Surrogate-model predictions

Crystal	Space group	System	Method	Result
carbon (C)	No. 227	pair made of a substitutional Sb dopant and a substitutional F dopant (Sb_{C}–F_{C})	ML-estimated HSE06	binding energy ((F_{C}-Sb_{C}) (q = +2) from F_{C} (q = +1) + Sb_{C} (q = +1), positive = bound) 1.63 eV
monoclinic hafnium(IV) oxide	No. 14	pair made of a Ni interstitial and a P atom occupying an O lattice site (Ni_{i}–P_{O})	ML-HSE06	binding energy (neutral pair from neutral constituents, positive = bound) 2.04 eV
monoclinic gallium sesquioxide	-	pair made of a Cr interstitial and a Cu atom occupying a Ga lattice site (Cr_{i}–Cu_{Ga})	ML-predicted HSE06	binding energy ((Cu_{Ga}-Cr_{i}) (q = +1) from Cu_{Ga} (q = -1) + Cr_{i} (q = +2), positive = bound) 2.18 eV
hexagonal boron nitride	-	pair made of a Cl interstitial and a Mg atom occupying a B lattice site (Cl_{i}–Mg_{B})	ML-predicted HSE06	binding energy ((Mg_{B}-Cl_{i}) (q = -2) from Mg_{B} (q = -1) + Cl_{i} (q = -1), positive = bound) 0.54 eV
zinc-blende gallium monoarsenide	-	pair made of a Mo atom occupying a Ga lattice site and an I atom occupying an As lattice site (Mo_{Ga}–I_{As})	ML-HSE06	binding energy ((I_{As}-Mo_{Ga}) (q = +3) from I_{As} (q = +2) + Mo_{Ga} (q = +1), positive = bound) -0.25 eV
HfZrO4	Pc	Ca on Hf's site next to N on O's site, an ordered alloy	estimated HSE06	binding energy ((Ca_{Hf}-N_{O}) (q = 0) from Ca_{Hf} (q = -2) + N_{O} (q = +2), positive = bound) 1.11 eV
α-quartz silicon(IV) oxide	No. 154	pair made of a Fe interstitial and a F interstitial (Fe_{i}–F_{i})	estimated HSE06	binding energy ((F_{i}-Fe_{i}) (q = 0) from F_{i} (q = -1) + Fe_{i} (q = +1), positive = bound) 1.57 eV
3C-SiC	F-43m	Au on C's site next to Be on Si's site	surrogate HSE06	binding energy ((Au_{C}-Be_{Si}) (q = -1) from Au_{C} (q = 0) + Be_{Si} (q = -1), positive = bound) 2.7 eV